Estimates from a network trained on simulations for known or invented materials:

According to ML-r²SCAN+rVV10, manganese(I) chloride (MnCl) [P32, No. 145] has a mh* along c of 6.9 mₑ.
According to ML-r²SCAN+rVV10, CsRbLaHg2Sb3 [P-3m1, No. 164] has a mh* along c of 2.33 mₑ.
According to ML-r²SCAN+rVV10, K2CsTlN2 [Ibam, No. 72] has a mh* along c of 2.10 mₑ.
According to ML-r²SCAN+rVV10, Mg3Si6As8 [R-3m, No. 166] has a mh* along c of 0.62 mₑ.
According to ML-r2SCAN, Sr2La3Ta3O14 [R-3m, No. 166] has a mh* along c of 6.3 mₑ.
According to ML-r2SCAN, tribarium dinitride (Ba3N2) [Pbcn, No. 60] has a mh* along c of 2.10 mₑ.
At the ML-r2SCAN level, AcMgCdAsP3O10 [P-1, No. 2] shows a mh* along c of 4.3 mₑ.
According to ML-r²SCAN+rVV10, Ba2Pb(OH)6 [R-3, No. 148] has a mh* along c of 1.86 mₑ.
According to ML-r²SCAN+rVV10, NaSnAs [P63mc] has a mh* along c of 0.119 mₑ.
At the ML-r²SCAN+rVV10 level, CaCd2ZnTe4 [P2] shows a mh* along c of 0.95 mₑ.
At the ML-r²SCAN+rVV10 level, digallium tetraiodide (GaI2) [P-1, No. 2] shows a mh* along c of 1.10 mₑ.
According to ML-r²SCAN+rVV10, FrZn3GeCl9 [R3m, No. 160] has a mh* along c of 10.0 mₑ.
At the ML-r²SCAN+U level, Ra3Zr2O8 [R-3m, No. 166] shows a mh* along c of 3.5 mₑ.
At the ML-r²SCAN+rVV10 level, Rb2MoBr2Cl4 [P212121, No. 19] shows a mh* along c of 5.8 mₑ.
At the ML-r²SCAN+U level, CaFe(CO3)2 [R-3, No. 148] shows a mh* along c of 26.9 mₑ.
At the ML-r2SCAN level, CsScRuS4 [Imma, No. 74] shows a mh* along c of 4.0 mₑ.